Estimated by a model fitted to DFT

- film of SrMg (110) [Pm$\bar{3}$m] on NaErS$_{2}$ (10$\bar{1}$4) [R$\bar{3}$m]: estimated r2SCAN+rVV10 (remark: this method failed a lab check: work of separation) work of separation 0.97 J/m2
- F-43m ErAuSn(110) on C2/m HgCdO2(100): estimated r2SCAN+rVV10 work of separation 2.47 J/m2
- film of Nb$_{2}$AlC (0001) [P6$_{3}$/mmc] on PtS$_{2}$ (0001) [P$\bar{3}$m1]: estimated r2SCAN+rVV10 (remark: this method failed a lab check: work of separation) work of separation 2.99 J/m2
- P63/mmc AlTi4N3(0001) on Fd-3m ZrW2(111): estimated r2SCAN+rVV10 work of separation 5.3 J/m2
- Zr (0001) on top of TiO$_{2}$ (001) (brookite type): estimated r2SCAN+rVV10 (remark: this method failed a lab check: a work of adhesion's change between two substrates) work of separation 2.8 J/m2
- film of Be (0001) [P6$_{3}$/mmc] on TaNi$_{3}$ (100) [Pmmn]: estimated r2SCAN+rVV10 work of separation 4.4 J/m2
- P42/mnm Ti2N(111) on I4/mmm In(001): estimated r2SCAN+rVV10 work of separation 2.38 J/m2
- Y (0001) on top of rhombohedral MoB2-structured MoB$_{2}$ (01$\bar{1}$2): estimated r2SCAN+rVV10 (remark: this method has passed no lab check, and failed one on pairs that react) work of separation 3.59 J/m2
- film of ScAl$_{3}$ (110) [Pm$\bar{3}$m] on SrTiO$_{3}$ (100) [Pm$\bar{3}$m]: estimated r2SCAN+rVV10 (remark: this method failed a lab check: work of separation) work of separation 2.1 J/m2
- film of LuMg (110) [Pm$\bar{3}$m] on CaNb$_{2}$O$_{6}$ (100) [Pbcn]: estimated r2SCAN+rVV10 (remark: this method failed a lab check: work of separation) work of separation 1.5 J/m2
- P63/mcm Ta5N6(0001) on R-3c Ga2O3(0001): estimated r2SCAN+rVV10 (remark: this method failed a lab check: work of separation) work of separation 4.36 J/m2
- film of CdS (11$\bar{2}$0) [P6$_{3}$mc] on CuInSe$_{2}$ (110) [I$\bar{4}$2d]: estimated r2SCAN+rVV10 work of separation 0.42 J/m2